* glassy Si₂₆.₂Nb₆.₁O₆₇.₇: ML-r²SCAN with HSE06's shift (remark: a learned potential made the glass; this method failed a lab check) estimated Tauc gap 5.03 eV
* InBeNaSe₃ in Cm, (001) face, from the bulk band edges: ML-r²SCAN+rVV10 ionization potential 4.51 eV
* PtY₅As₂ in Pnma, (010) face: ML-r²SCAN+rVV10 surface energy 1.22 J/m2
* Ti12Al3V12Ga3Pt2 in Pmmm: ML-r2SCAN resistivity at 300 K 160 μΩ cm
* Nb₄P₂S₂₁ in C2, (010) face: ML-r²SCAN+rVV10 ionization potential 5.61 eV
* magnesium titanate in R-3, Mgᵢ migration, ion charge: 2, path: the easiest: ML-r²SCAN+U on a learned potential's paths migration barrier 2.18 eV
* TaAlHg3I6O22 in Cc: ML-HSE06 formation energy -0.75 eV/atom
* Bi₃TeO₉B in P6₃, Ti(Bi), under the most favorable growth conditions for the defect: ML-r²SCAN with HSE06 band edges (remark: further charges may be stable) formation energy with Fermi level in mid gap 1.81 eV
* Cmce BaB₂Se₆ (001)/C2/m Y₂Si₂O₇ (110): ML-r²SCAN+rVV10 (remark: this method failed a lab check) work of separation 0.39 J/m²
* Pt₃GeSi₂ in P2₁/m, (001) face: ML-r2SCAN work function 4.73 eV
* LiRbSeO₄ in P6₃: ML-r2SCAN estimated band gap 4.82 eV
* ScYLa₂S₆ in P2₁/c: ML-r²SCAN+rVV10 electron effective mass 1.37 m_e
* Sb (0001)/Cu₂O (111): ML-r²SCAN+rVV10 with HSE06 band edges electron barrier 1.01 eV
* IrCa₂Sb₂ in C2/m, (20-1) face: ML-RPBE adsorption energy of N by RPBE 0.54 eV
* ordered WTe₀.₅Se₀.₅S in P3m1: ML-r²SCAN+rVV10 formation energy -0.57 eV/atom
* Y₂Zr₃C₅ in R-3m, Y and Zr on each other's sites, charge: 0: ML-r2SCAN energy to exchange two nearby atoms 0.21 eV